Estimates, from a fitted model

For each compound: ML-estimated Debye temperature θ_D [K]; ML-estimated highest phonon frequency [meV]
As2CaPt2 (I4/mmm, #139): 215 30
BiCoTi: 320 31
BeSnAs2: 347 68
Ge2Te5: 169 28
Zr2Ni0.37Fe0.63: 239 26
Cl9Pt2Tb5: 203 37
In7Ir2Ni: 238 26
AsMgRb: 254 36